Values estimated by a neural network for known or invented materials.

Compound	Space group	System	Functional	Remark	Charge-state transition level (-/0) referenced to the VBM [eV]
aluminum monophosphide	#216	phosphorus-site oxygen	ML-HSE06	further charges may be stable	2.06
ScSiTe3	P-31m	P on Te's site	ML-r2SCAN+rVV10 with HSE06 band edges	further charges may be stable	0.17